# Output of a DFT surrogate for possibly hypothetical materials

ML-r2SCAN+rVV10 with HSE06 band edges run on LiBr(100) (Fm3̄m)/La₂SiO₅(010) (P2₁/c) interface, coincidence cell 2 finished: valence band step from La₂SiO₅ to LiBr = 0.46 eV
ML-r2SCAN+rVV10 with HSE06 band edges run on In₄Sn₃O₁₂(001) (P1̄)/Si(100) (Fd3̄m) interface finished: valence band step from Si to In₄Sn₃O₁₂ = -2.80 eV